Values estimated by a neural network for possibly hypothetical materials (not first-principles results)

Formula  Space group  Functional  Plasma frequency [eV]
Sn2SbGe  #160  ML-r2SCAN+rVV10  6.95
Sr2Zr3Si4  #12  ML-r²SCAN  2.16
SrMgZnSn2  #129  ML-r²SCAN  4.35
MnMoGe  I4/mmm  ML-r²SCAN  3.09
NbIrZn2  #59  ML-r²SCAN  3.24
Pd2Sn2Ga7  #12  ML-r²SCAN  5.14
BaGdO3  Imma  ML-r²SCAN  2.29
YRh2InSn  P4/nmm  ML-r²SCAN  4.00
La4Ga2Si5  #10  ML-r²SCAN  2.91
OsSn4  #68  ML-r²SCAN  3.41
HfV2W  #71  ML-r²SCAN  4.02
LuRhCa3Ge  #107  ML-r²SCAN  2.55
C5Al11  #99  ML-r²SCAN  3.31
Ni22Ge7S4  #8  ML-r2SCAN+rVV10  2.28
Co2Ni9Pd  #123  ML-r²SCAN  6.05
TiPtZnGa  #216  ML-r²SCAN  4.41